Estimated by a model fitted to DFT

According to ML-estimated HSE, a H–Mo defect pair (H_i–Mo_Hf) in monoclinic HfO2 has an Eb for neutral defects (positive = bound) of 1.6 eV.
At the ML-predicted HSE level, a vacancy–Sb defect pair (V_Si–Sb_C) in beta-SiC shows an Eb for neutral defects (positive = bound) of 4.92 eV.
At the surrogate HSE level, a Sb–S defect pair (Sb_Si–S_O) in alpha-quartz SiO2 shows an Eb for EF at the CBM (positive = bound) of 1.24 eV.
According to ML-HSE, a Cl–Mn defect pair (Cl_i–Mn_Ga) in alpha-GaN has an Eb for neutral defects (positive = bound) of 2.13 eV.
At the ML-estimated HSE level, a Ba–Ba defect pair (Ba_Al–Ba_Al) in sapphire (Al2O3) shows an Eb for (Ba_Al-Ba_Al)^2- formed from Ba_Al^- + Ba_Al^- (positive = bound) of 0.17 eV.
According to surrogate HSE, a Be–S defect pair (Be_i–S_O) in beta-Ga2O3 has an Eb for (S_O-Be_i)^0 formed from S_O^0 + Be_i^0 (positive = bound) of 0.09 eV.
According to surrogate HSE, a K–Ta defect pair (K_i–Ta_Hf) in monoclinic ordered Hf0.5Zr0.5O2 (Pc) (ordered alloy structure) has an Eb for neutral defects (positive = bound) of 0.82 eV.
According to surrogate HSE, interstitial Na next to interstitial O in BN (F-43m) has an Eb for EF at the CBM (positive = bound) of 2.39 eV.